Surrogate-model predictions

At the estimated r2SCAN+rVV10 level, tetragonal CoPt(101)/rhombohedral RbNdSe₂(10-14) (remark: this method failed a lab check: work of separation) shows a work of separation of 1.22 J/m².